ML estimates for real and hypothetical materials:

With ML-r2SCAN+rVV10, we obtain for P6_3/mmc MoTe2 (0001) with a Fm-3m PaN (100) overlayer (remark: this method failed a lab check) a work of separation W_sep of 1.1 J/m2. With ML-r²SCAN, we obtain for a-HfO2-TiO2-Al2O3 (molar ratio 66.7:22.2:11.1) (remark: a learned potential made the glass) an εs of 19. Calculations on BaSr2OsO6(O2) (space group P2/m) with ML-r²SCAN yield a G-modulus of 44 GPa. Calculations on the (111) PtKAs surface (space group #198) with ML-RPBE yield a RPBE-calculated adsorption energy E_ads for CO of -1.2 eV. With ML-r2SCAN+U, we obtain for a neutral O vacancy in Cd2LaSbO6 (space group R3) (O-rich) a formation energy of 3.8 eV. With ML-r²SCAN, we obtain for a neutral Si vacancy in Zr2AgSi (space group Cmcm) (Si-rich) a formation energy of 3.3 eV. With ML-r2SCAN+rVV10, we obtain for the interface between Os (0001) and SrMoO4 (001) (remark: this method failed a lab check) a work of separation W_sep of 1.0 J/m2. With ML-r²SCAN, we obtain for Be2CoSi (space group #225) a room-temperature resistivity of 12 micro-ohm cm. Calculations on P2CoFeO6 (space group #8) with ML-HSE yield a G-modulus of 41 GPa. With ML-r2SCAN+U, we obtain for MoCu2O5 (space group #64) an estimated band gap of 1.7 eV. With ML-r2SCAN+rVV10 with HSE06 band edges, we obtain for Sb(0001) on La2O3(0001) (A-type sesquioxide structure) an n-type barrier height of 3.1 eV. Calculations on the (110) RbSbSiO5 surface (space group #33) with ML-r²SCAN yield a surface energy of 1.1 J/m2. Calculations on a bromine-on-selenium substitution in PrRbSe4 (space group #5) (growth conditions most conducive to defect formation) with ML-r2SCAN+rVV10 with HSE06 band edges (remark: further charges may be stable) yield a formation energy for EF in the middle of the band gap of 0.9 eV. With ML-DD-RSH-CAM, we obtain for a vacant fluorine site in PbSbO2F (space group #63) (remark: further charges may be stable) an E(1+/0) - E_VBM of 3.3 eV. Calculations on a-S48Se39Si7Ge6 with ML-r2SCAN+D3 (remark: a learned potential made the glass) yield a formation energy per atom (ΔEf) of -0.1 eV/atom. With ML-r2SCAN+rVV10, we obtain for Zr2Tl2S5 (space group #12) a mh of 0.6 mₑ. Calculations on La5Si3 on top of GaN (0001) with ML-r²SCAN yield an interface energy of 0.5 J/m2. With ML-r2SCAN with hybrid band edges, we obtain for amorphous B0.7Ga0.3O1.5 on GaN (remark: a learned potential made the glass; this method failed a lab check) a conduction band discontinuity (barrier for electrons) of 3.0 eV. With ML-r²SCAN, we obtain for AlZn2Sn3 (space group #123) a ΔHf of 0.2 eV/atom. Calculations on TiKCsSe3 (space group #15) with ML-r2SCAN+rVV10 yield an electron effective mass of 1.6 mₑ. With ML-HSE06 with spin–orbit coupling, we obtain for Si0.75Ge0.25/In0.5Ga0.5P on Si0.75Ge0.25(110) (remark: this method failed a lab check) a valence band offset of Si0.75Ge0.25 with respect to In0.5Ga0.5P of 0.2 eV. Calculations on a-TeO2-ZrO2 (34 mol% ZrO2, balance TeO2) with ML-r2SCAN+rVV10 (remark: a learned potential made the glass) yield a mass density of 5.3 g/cm^3. With ML-HSE, we obtain for Ga3CsBr8 (space group #12) an estimated band gap of 4.1 eV. With ML-r2SCAN+rVV10, we obtain for amorphous Co62Ta32Zr6 oxide (remark: a learned potential made the glass) a Young's modulus (Y) of 100 GPa. With ML-r2SCAN+rVV10 with HSE06 band edges, we obtain for a R3m MoS2 (0001)/I-42m Ag2BaGeS4 (100) junction a valence band offset of MoS2 with respect to Ag2BaGeS4 of -0.2 eV. With ML-r²SCAN, we obtain for Ir8Ag10ZrSm (space group #123) a Drude plasma frequency calculated with r2SCAN of 4.1 eV. Calculations on AgRh2Ba6 (space group #12) with ML-r2SCAN+rVV10 yield a plasma frequency of 2.1 eV. Calculations on WNb5C6 (space group #63) with ML-r²SCAN yield a ΔHf of -0.5 eV/atom. With ML-r2SCAN+rVV10, we obtain for amorphous Ga55Si28Ta17 oxide (remark: a learned potential made the glass) a Young's modulus (Y) of 80 GPa. Calculations on TaNi2Ga on GaN(10-10) with ML-r²SCAN yield an interface energy of 1.4 J/m2. With ML-r²SCAN, we obtain for In3Fe3Co4Ir2 (space group Cmcm) an estimated band gap of 0.0 eV. With ML-r²SCAN, we obtain for Cu2CaO2 (space group #141) an electron effective mass of 0.5 mₑ.